Estimated by a model fitted to DFT

When V₂B₃(010) deposited on Pm(0001) is calculated with ML-predicted r2SCAN+rVV10, the ideal work of separation is 3.24 J/m².

We ran ML-predicted r2SCAN+rVV10 on manganese bismuth (101̄0) deposited on titanium carbide (100) and found that its ideal work of separation is 1.18 J/m².

When Pm-3m NiAl(110) on Pm-3n Mo3Ga(110) is calculated with ML-predicted r2SCAN+rVV10, the ideal work of separation is 4.29 J/m².

When LaMg(110) deposited on tin dioxide (110) is calculated with ML-predicted r2SCAN+rVV10 (remark: this method failed a lab check: work of separation), the ideal work of separation is 3.23 J/m².

We ran ML-predicted r2SCAN+rVV10 on gadolinium orthogallate (110) deposited on Sr₃P₂O₈(0001) and found that its ideal work of separation is 1.58 J/m².

When Im-3m W(100) on P2/c ScNbO4(010) is calculated with ML-predicted r2SCAN+rVV10 (remark: this method failed a lab check: work of separation), the ideal work of separation is 2.3 J/m².

We ran ML-predicted r2SCAN+rVV10 on PtCoO₂(0001) deposited on copper indium diselenide (101) (remark: this method failed a lab check: work of separation) and found that its ideal work of separation is 3.06 J/m².

When RbO(001) deposited on monoclinic zirconia(111) is calculated with ML-predicted r2SCAN+rVV10, the ideal work of separation is 0.33 J/m².

We ran ML-predicted r2SCAN+rVV10 on tin(100) deposited on tin monoxide (001) (remark: this method failed a lab check: work of separation) and found that its ideal work of separation is 0.35 J/m².

We ran ML-predicted r2SCAN+rVV10 on Pm-3m SrZrO3(110) on P-4m2 AlInAs2(112) [zincblende (110)] and found that its ideal work of separation is 1.54 J/m².

When nickel monoboride (010) deposited on gallium antimonide (100) is calculated with ML-predicted r2SCAN+rVV10 (remark: this method failed a lab check: work of separation), the ideal work of separation is 1.38 J/m².

We ran ML-predicted r2SCAN+rVV10 on AuSn(101̄0) deposited on gallium fluoride (112̄0) (remark: this method failed a lab check: work of separation) and found that its ideal work of separation is 0.48 J/m².

We ran ML-predicted r2SCAN+rVV10 on Pm-3n Cr3Si(110) on Fm-3m ScS(100) and found that its ideal work of separation is 2.99 J/m².

We ran ML-predicted r2SCAN+rVV10 on the Al₃Sc(111)/magnesium fluoride (100) interface (remark: this method failed a lab check: a work of adhesion's change between two substrates) and found that its ideal work of separation is 0.33 J/m².

When Ti₈C₅(011̄2) deposited on copper diselenide (101) is calculated with ML-predicted r2SCAN+rVV10, the ideal work of separation is 3.62 J/m².

We ran ML-predicted r2SCAN+rVV10 on NdZn(111) deposited on NbPd₃(101) and found that its ideal work of separation is 3.62 J/m².

We ran ML-predicted r2SCAN+rVV10 on rhodium(III) oxide (010) deposited on lithium peroxide (112̄0) and found that its ideal work of separation is 2.29 J/m².

When titanium diboride (101̄1) deposited on Pt₂B(0001) is calculated with ML-predicted r2SCAN+rVV10, the ideal work of separation is 3.85 J/m².

When dirhodium phosphide (110) deposited on rhombohedral lanthanum aluminate (112̄0) is calculated with ML-predicted r2SCAN+rVV10 (remark: this method failed a lab check: work of separation), the ideal work of separation is 1.3 J/m².

We ran ML-predicted r2SCAN+rVV10 on P63/mmc TiSe(10-10) on Fm-3m HoTe(100) and found that its ideal work of separation is 0.77 J/m².

When dititanium nitride (110) deposited on Hf₂N₂S(0001) is calculated with ML-predicted r2SCAN+rVV10 (remark: this method failed a lab check: work of separation), the ideal work of separation is 3 J/m².

When gold(100) deposited on AlInAs₂(001) [zincblende (100)] is calculated with ML-predicted r2SCAN+rVV10 (remark: this method failed a lab check: work of separation), the ideal work of separation is 1.48 J/m².

When dimolybdenum carbide (010) deposited on rhodium(III) oxide (010) is calculated with ML-predicted r2SCAN+rVV10 (remark: this method failed a lab check: work of separation), the ideal work of separation is 4.11 J/m².

When NiMnSb(110) deposited on cesium germanium iodide (112̄0) is calculated with ML-predicted r2SCAN+rVV10 (remark: this method failed a lab check: work of separation), the ideal work of separation is 1 J/m².